Estimated by a model fitted to DFT

Calculations on Co2B(101) [I4/mcm]/Ru4Si3(001) [Pnma] with surrogate r2SCAN+rVV10 yield a work of separation W_sep of 4.06 J/m^2.

Calculations on YCo5(10-10) [P6/mmm]/KI(100) [Fm-3m] with surrogate r2SCAN+rVV10 (remark: this method failed a lab check: work of separation) yield a work of separation W_sep of 0.7 J/m^2.

Calculations on ScB2(10-11) [P6/mmm]/LaGaO3(100) [Pnma] with surrogate r2SCAN+rVV10 (remark: this method failed a lab check: work of separation) yield a work of separation W_sep of 2.3 J/m^2.

Calculations on AcOCl(001) [P4/nmm]/ZnTe(110) [F-43m] with surrogate r2SCAN+rVV10 yield a work of separation W_sep of 0.33 J/m^2.

Calculations on Mg2NF(001) [I4_1/amd]/CsBr(110) [Pm-3m] with surrogate r2SCAN+rVV10 yield a work of separation W_sep of 0.41 J/m^2.

Calculations on HfSe3(001) [P2_1/m]/HfO2(100) [P4_2/nmc] with surrogate r2SCAN+rVV10 yield a work of separation W_sep of 0.68 J/m^2.

Calculations on Im-3m Nb(110) on P4/nmm NdOCl(001) with surrogate r2SCAN+rVV10 (remark: this method failed a lab check: work of separation) yield a work of separation W_sep of 0.81 J/m^2.

With surrogate r2SCAN+rVV10, we obtain for I4/mmm In(101) on Fm-3m TbAs(100) a work of separation W_sep of 0.84 J/m^2.

Calculations on C2/m TiO(001) on Pnma Ni2Si(100) with surrogate r2SCAN+rVV10 yield a work of separation W_sep of 2.73 J/m^2.

Calculations on Co2B(101) [I4/mcm]/TaNi3(001) [Pmmn] with surrogate r2SCAN+rVV10 yield a work of separation W_sep of 4.55 J/m^2.

Calculations on the Os(0001)–ScN(001) interface with surrogate r2SCAN+rVV10 (remark: this method failed its lab check) yield a work of separation W_sep of 2.22 J/m^2.

Calculations on Co2Si(100) [Pnma]/NaYS2(10-14) [R-3m] with surrogate r2SCAN+rVV10 (remark: this method failed a lab check: work of separation) yield a work of separation W_sep of 1.71 J/m^2.

With surrogate r2SCAN+rVV10, we obtain for NiB(111) [Cmcm]/AlInP2(100) [P-4m2] [zincblende (110)] (remark: this method failed a lab check: work of separation) a work of separation W_sep of 1.48 J/m^2.

Calculations on NbPd3(101) [I4/mmm]/TiSi2(021) [Cmcm] with surrogate r2SCAN+rVV10 yield a work of separation W_sep of 4.13 J/m^2.

Calculations on LaGa2(10-11) [P6/mmm]/TiAlN2(001) [P4/mmm] [rock salt (100)] with surrogate r2SCAN+rVV10 yield a work of separation W_sep of 1.74 J/m^2.

With surrogate r2SCAN+rVV10, we obtain for LaB6(111) [Pm-3m]/BaSnO3(100) [Pm-3m] (remark: this method failed a lab check: work of separation) a work of separation W_sep of 1.74 J/m^2.

Calculations on PrMg2(100) [Fd-3m]/GaSb(100) [F-43m] with surrogate r2SCAN+rVV10 (remark: this method failed a lab check: work of separation) yield a work of separation W_sep of 2.35 J/m^2.

With surrogate r2SCAN+rVV10, we obtain for Lu(10-11) [P6_3/mmc]/BeSe(110) [F-43m] (remark: this method failed a lab check: work of separation) a work of separation W_sep of 1.44 J/m^2.

With surrogate r2SCAN+rVV10, we obtain for ErMg(110) [Pm-3m]/Y2MoO6(010) [C2/c] (remark: this method failed a lab check: work of separation) a work of separation W_sep of 2.81 J/m^2.

With surrogate r2SCAN+rVV10, we obtain for R-3m RbYS2(10-11) on R-3m RbLaSe2(10-14) a work of separation W_sep of 0.33 J/m^2.

Calculations on SrSe(100) [Fm-3m]/ScAuSn(100) [F-43m] with surrogate r2SCAN+rVV10 yield a work of separation W_sep of 1.19 J/m^2.

With surrogate r2SCAN+rVV10, we obtain for Ca(111) on W-ended W2B(001) (CuAl2 structure) (remark: this method has passed no lab check, and failed one on pairs that react) a work of separation W_sep of 2.44 J/m^2.

Calculations on FeSn(0001) [P6/mmm]/YAlO3(110) [Pnma] with surrogate r2SCAN+rVV10 (remark: this method failed a lab check: work of separation) yield a work of separation W_sep of 0.89 J/m^2.

With surrogate r2SCAN+rVV10, we obtain for Co2FeAl(111) [Fm-3m]/MgCu2(100) [Fd-3m] a work of separation W_sep of 3.28 J/m^2.

Calculations on I4/mcm Ta2B(101) on P63/mmc MoSe2(0001) with surrogate r2SCAN+rVV10 (remark: this method failed a lab check: work of separation) yield a work of separation W_sep of 1.41 J/m^2.

Calculations on TiSi(001) [Pnma]/SnS2(0001) [P-3m1] with surrogate r2SCAN+rVV10 (remark: this method failed a lab check: work of separation) yield a work of separation W_sep of 1.81 J/m^2.

Calculations on Ca(111) [Fm-3m]/Mo(110) [Im-3m] with surrogate r2SCAN+rVV10 yield a work of separation W_sep of 2.38 J/m^2.

Calculations on Fm-3m Ir(110) on Pnma Sr2Si(001) with surrogate r2SCAN+rVV10 (remark: this method failed a lab check: work of separation) yield a work of separation W_sep of 3.19 J/m^2.

Calculations on Cu(111) on NbN(001) (rock salt structure) with surrogate r2SCAN+rVV10 (remark: this method has passed no lab check, and failed one on pairs that react) yield a work of separation W_sep of 2.11 J/m^2.

Calculations on La(0001) [P6_3/mmc]/Li3Sb(100) [Fm-3m] with surrogate r2SCAN+rVV10 (remark: this method failed a lab check: work of separation) yield a work of separation W_sep of 1.17 J/m^2.

Calculations on VNi3(001) [I4/mmm]/HfH2(101) [I4/mmm] with surrogate r2SCAN+rVV10 yield a work of separation W_sep of 3.59 J/m^2.

With surrogate r2SCAN+rVV10, we obtain for CuTe(001) [Pmmn]/ZrPtGe(001) [Pnma] a work of separation W_sep of 1.45 J/m^2.